## EuSnNbO6 [P312]
ML-HSE06 results
estimated VBM–CBM gap: 3.21 eV

## Cs4TiPo4 [I-4]
ML-GW (G0W0@r2SCAN) results
estimated VBM–CBM gap: 2.67 eV

## NiBi₂ intermetallic [Pa3̄, cubic]
ML-HSE06 with spin-orbit coupling results
estimated VBM–CBM gap: 0.00 eV

## Pb₂TeI₂ [R3̄m, rhombohedral]
ML-HSE06 results
estimated VBM–CBM gap: 1.95 eV

## zirconium cadmium sulfide Zr₂Cd₃S₈ [C2/m, monoclinic]
ML-HSE06 results
estimated VBM–CBM gap: 1.47 eV

## CaYbC2Br [P-1]
ML-HSE06 results
estimated VBM–CBM gap: 0.06 eV

## K2CuAsCl6 [C2]
ML-HSE06 results
estimated VBM–CBM gap: 2.23 eV

## Zn₂GeS₄ [P4₂/mnm, tetragonal]
an ML model of an optimally tuned hybrid with spin-orbit coupling results
estimated VBM–CBM gap: 3.62 eV

## sodium uranium oxide NaU₃O₈ [P6̄, hexagonal]
ML-HSE06 results
estimated VBM–CBM gap: 3.05 eV

## rubidium palladium telluride Rb₂PdTe [Cmcm, orthorhombic]
ML-HSE06 results
estimated VBM–CBM gap: 1.57 eV

## Cu₁₂Sn₂GePt₃ [P3̄1m, trigonal]
ML-HSE06 results
estimated VBM–CBM gap: 0.00 eV

## InPSe₂S₂ [C2, monoclinic]
ML-HSE06 results
estimated VBM–CBM gap: 2.75 eV

## YAsTe₃ [P2₁/m, monoclinic]
ML-HSE06 results
estimated VBM–CBM gap: 1.02 eV

## Ca2VAs3 [Cmc21]
ML-GW (G0W0@r2SCAN) results
estimated VBM–CBM gap: 1.01 eV

## RbGaGe4Se10 [I-4]
ML-HSE06 results
estimated VBM–CBM gap: 2.79 eV

## C12H14Cl4O4 [Fm-3]
ML-HSE06 results
estimated VBM–CBM gap: 4.38 eV

## NiCoMnMo₄B₇N₇SeS₇Br₃Cl₃ [P3̄, trigonal]
ML-HSE06 results
estimated VBM–CBM gap: 1.38 eV

## zinc nickel tin oxide Zn₇Ni₈SnO₁₆ [R3̄m, rhombohedral]
ML-HSE06 results
estimated VBM–CBM gap: 1.20 eV

## LaGd₃O₄Br₄ [Amm2, orthorhombic]
ML-HSE06 results
estimated VBM–CBM gap: 5.39 eV

## Sr₂Te₂P₂O₁₁ [P6̄, hexagonal]
ML-HSE06 results
estimated VBM–CBM gap: 4.82 eV

## Sc8V3Sb6Mo3Se6S8 [Cm]
ML-HSE06 results
estimated VBM–CBM gap: 0.45 eV

## C10H8CoN2O6V2 [P-1]
ML-HSE06 results
estimated VBM–CBM gap: 3.05 eV

## KNaGeS₃ [Cmcm, orthorhombic]
ML-HSE06 results
estimated VBM–CBM gap: 2.89 eV

## Ba₁₆PO₁₅ [P312, trigonal]
ML-HSE06 results
estimated VBM–CBM gap: 1.27 eV

## calcium indium oxide Ca₇In₂O₁₀ [P1̄, triclinic]
ML-HSE06 results
estimated VBM–CBM gap: 4.36 eV

## K₂ZnSbH [P2₁/m, monoclinic]
ML-HSE06 results
estimated VBM–CBM gap: 2.15 eV

## sodium calcium oxide Na₂CaO [P4/nmm, tetragonal]
ML-HSE06 results
estimated VBM–CBM gap: 0.00 eV

## Hf₆Ti₃GeO₂₀ [P4̄2m, tetragonal]
ML-HSE06 results
estimated VBM–CBM gap: 4.75 eV

## Rb₃Tl₂Au₁₂Se₁₀S₃ [P2₁, monoclinic]
ML-HSE06 results
estimated VBM–CBM gap: 0.53 eV

## KAsCdCl6 [C222]
ML-HSE06 results
estimated VBM–CBM gap: 4.41 eV

## SrPbMnNbO₆ [I4̄m2, tetragonal]
ML-HSE06 results
estimated VBM–CBM gap: 2.27 eV

## magnesium lead oxide MgPb₃O₄ [P6̄2c, hexagonal]
ML-DD-r2SCANH with spin-orbit coupling results
estimated VBM–CBM gap: 3.15 eV